Calculated results with some random noise added

According to approximate hybrid DFT (HSE06), the (Lu_Hf–Li_i) defect complex in monoclinic hafnium oxide (remark: some electrons of Lu_Hf–Li_i(-2) may be the host's own; some electrons of Li_i(-1) may be the host's own) has a complex binding energy for Fermi level at the conduction band minimum (positive means attraction) of -0.09 eV.